These calculated values have been blurred a little, so none is exact.

The approximate hybrid DFT (HSE06) value of the trap level Et − Ev (+1/0) for a Ti_Ge center in hexagonal GeO2 is about 0.4 eV.
Turning to the (B_Si–S_Si) defect complex in diamond cubic Si, the approximate DFT (r2SCAN) binding energy for B_Si^-1 + S_Si^+2 -> (B_Si-S_Si)^+1 (> 0 is attractive) amounts to 0.94 eV.
We consider an AlOCl/Mo0.75W0.25S2 heterobilayer, for which the approximate r2SCAN+rVV10 with HSE06 band edges conduction-band offset (top layer minus the bottom layer) is about 2.64 eV.
Method: approximate DFT (r2SCAN); property: upper-bound estimate of the (0 0 1) in-plane migration energy barrier; structure: Be migration by the interstitial mechanism in InGaZnO4 (P2/m, ordered crystalline, charge +2); value: about 1.34 eV.
When diffusion of oxygen-site fluorine via oxygen vacancies in rhombohedral LiTaO3 (triply positive) (remark: The guest and the vacancy have formal charges of one sign, so they may repel, and be kept together only by the definition) is treated with approximate hybrid DFT (HSE06), the highest TS energy among impurity hops is about 0.69 eV.
Question: For the (Cd_Ga–Li_Ga) defect complex in hexagonal GaN, what is the binding energy for Cd_Ga^-1 + Li_Ga^-2 -> (Cd_Ga-Li_Ga)^-3 (> 0 is attractive) in approximate DFT (r2SCAN)? Answer: about -1.1 eV.
For the binding energy for neutral pair from neutral constituents (> 0 is attractive) of Al on Zn's site next to a vacancy of O in wurtzite ZnO (P63mc), approximate hybrid DFT (HSE06) yields about -1.17 eV.
Here the work of separation W_sep for NbB2(10-11) (P6/mmm) covered by Mo2B(101) (I4/mcm) is given by approximate r2SCAN+rVV10 as 4.7 J/m^2.
Approximate r2SCAN+rVV10 predicts the unrelaxed separation energy per unit area for ML WS2 supported on Bi(01-12) to be 0.39 J/m^2.
Note that the approximate DFT (r2SCAN) lowest site segregation energy ΔE_seg for the Al(B) alloy at 600 K is -1.14 eV.
Within the approximate PBE0 approximation, the trap level Et − Ev (+1/-1) for the (F_O–S_O) defect complex in α-quartz SiO2 (remark: F_O–S_O(+1) has rearranged away from the named sites) takes the value 5.94 eV.
Within the approximate hybrid DFT (HSE06) approximation, the metastable trap level Et − Ev (+2/+1) for S on O's site next to interstitial F in alpha-quartz SiO2 (P3221) takes the value about 0.4 eV.
The approximate hybrid DFT (HSE06) prediction for the binding energy for neutral pair from neutral constituents (> 0 is attractive) of the (In_Zn–Mg_Zn) defect complex in B4 ZnO is about 0.2 eV.
With exchange and correlation described by approximate hybrid DFT (HSE06), the trap depth Ec − Et (-2/-4) for the (P_Si–P_Si) defect complex in zircon-type ZrSiO4 (remark: some electrons of P_Si–P_Si(-4) may be the host's own; P_Si–P_Si(-4) may not be converged) is about 0.29 eV.
Entry for interstitial F next to interstitial F in α-quartz SiO2 (P3221) (remark: the host may rearrange around F_i–F_i(0); F_i(+1) can rearrange into a lower defect; F_i can rearrange into a lower defect): approximate hybrid DFT (HSE06) binding energy for Fermi energy at the valence band edge (> 0 is attractive) = 0.8 eV.
The approximate hybrid DFT (HSE06) result for the trap level Et − Ev (-1/-2) of the (C_S–F_S) defect complex in 2H-MoS2 is about 0.99 eV.
If you need the conduction-band offset (second layer minus the first layer) for the InAs0.5P0.5/InAs0.875P0.125 heterojunction, (110) orientation, at the in-plane lattice constant of InAs0.875P0.125, approximate HSE06 + spin-orbit coupling gives about -0.2 eV.
Property: trap level Et − Ev (0/-1); system: Al on Zr's site next to Si on Hf's site in HfZrO4 (Pc, an ordered alloy); approximate PBE0 value: about 2.1 eV.
